ML estimates for known or invented materials:

ML-r2SCAN gives hexagonal Ir9Nb6Pd27Si4V2 (P-6m2) a bandwidth of hyperbolic dispersion of 0.00 eV.

ML-r2SCAN gives rhombohedral AlSn2Zn (R3m) a bandwidth of hyperbolic dispersion of 0.00 eV.

ML-r2SCAN+rVV10 gives trigonal CTe2V2 (P-3m1) a bandwidth of hyperbolic dispersion of 0.00 eV.

ML-r2SCAN predicts that tetragonal Ir5Ta4 (I4/mmm) has a bandwidth of hyperbolic dispersion of 0.00 eV.